triclinic Be7Mg16Mo8N32Zn [P-1, no. 2] by ML-r²SCAN => electron polaron coupling constant α 1.7
triclinic AlIr3Na4Se8 [P-1, no. 2] by ML-r2SCAN+rVV10 and r2SCAN => electron polaron coupling constant α 0.8